These calculated values have been blurred a little, so none is exact

approximate HSE06 predicts that the Al_Hf-N_O complex in polar orthorhombic HfO2 has an energy lowering upon pairing, Al_Hf(-1) + N_O(-1) → Al_Hf–N_O(-2) of -0.5 eV. approximate HSE06 gives a complex of Sn substituting for Si and a F interstitial in diamond cubic Si (space group Fd-3m) a binding energy (positive if they attract) (Fermi level at the valence band's top) of -0.22 eV. approximate HSE06 gives a nearest-neighbor pair of a missing oxygen atom and scandium in place of one hafnium atom in HfZrO4 (space group Pc) (an ordered alloy) a pair binding energy (Sc_Hf(-1) + v_O(0) → Sc_Hf–v_O(-1)) of -0.07 eV. approximate HSE06 predicts that substitutional Mg on the Si site and the H interstitial side by side in α-quartz SiO2 (space group P3221) (remark: the host may rearrange around Mg_Si–H_i(+2); the host may rearrange around Mg_Si(+1); a lower state of Mg_Si(+1) may be missing) has a complex binding energy with E_F at the valence band's top of 1.19 eV. approximate HSE06 predicts that B on Ga's site next to Ge on Ga's site in wurtzite GaN has a binding energy when E_F lies at mid-gap of -0.2 eV. approximate HSE06 predicts that substitutional Be on the C site immediately neighbouring a single C vacancy in diamond has a neutral binding energy of 4.61 eV. approximate HSE06 gives a complex of substitutional Ca on the Zr sublattice and a Ga atom occupying a Zr site in monoclinic ZrO2 (remark: the host may rearrange around Ca_Zr–Ga_Zr(0); the host may rearrange around Ca_Zr(0)) a charge-neutral pair binding energy of 0.84 eV. approximate HSE06 predicts that a complex of Ge substituting for Al and O at a N site in wurtzite AlN has a binding energy (positive if they attract) (Ge_Al(-1) + O_N(+1) → Ge_Al–O_N(0)) of 2.31 eV.